Output of a DFT surrogate for real and hypothetical materials

Nb4Ge2AsS in P-6m2 by ML-DFT-r2SCAN => mean interband ε2 from 800 to 2500 nm 36.1
YCoN in R-3m by ML-r2SCAN+rVV10 => mean interband ε2 from 800 to 2500 nm 20.4
CaZr2N3 in Immm by ML-DFT-r2SCAN => mean interband ε2 from 800 to 2500 nm 7.9
LiTi2Ge2AsSe2 in P4mm by ML-DFT-r2SCAN => mean interband ε2 from 800 to 2500 nm 16.2
SrAg3Zn in I4mm by ML-DFT-r2SCAN => mean interband ε2 from 800 to 2500 nm 34.8
TiV4As3 in Pnma by ML-DFT-r2SCAN => mean interband ε2 from 800 to 2500 nm 42.1
Ta2Ni3Cu in P4/nmm by ML-DFT-r2SCAN => mean interband ε2 from 800 to 2500 nm 28.7
Co5Nb6Rh in Cmmm by ML-DFT-r2SCAN => mean interband ε2 from 800 to 2500 nm 44.3
AgAu2Re2 in P-1 by ML-DFT-r2SCAN => mean interband ε2 from 800 to 2500 nm 38.4
Nb4ZnPd in P4/mcc by ML-DFT-r2SCAN => mean interband ε2 from 800 to 2500 nm 57.0
NbGa2Al in P-1 by ML-DFT-r2SCAN => mean interband ε2 from 800 to 2500 nm 18.9
Fe8NiPd3 in P4/mmm by ML-DFT-r2SCAN => mean interband ε2 from 800 to 2500 nm 29.1
SrLa6Co3Ni4As in C2 by ML-DFT-r2SCAN => mean interband ε2 from 800 to 2500 nm 37.3
WRuOs6 in P-6m2 by ML-DFT-r2SCAN => mean interband ε2 from 800 to 2500 nm 37.8
YPd5As in P4/mmm by ML-DFT-r2SCAN => mean interband ε2 from 800 to 2500 nm 25.2
PrLi13 in Fm-3c by ML-DFT-r2SCAN => mean interband ε2 from 800 to 2500 nm 32.9